Surrogate-model predictions

{"formula": "ceria (CeO₂)", "case": "C substituting for O next to Hf substituting for Ce (C_O–Hf_Ce)", "xc": "surrogate HSE", "remark": "shallow levels aren't counted", "(+2/0) defect level above the top of the valence band [eV]": 2.51}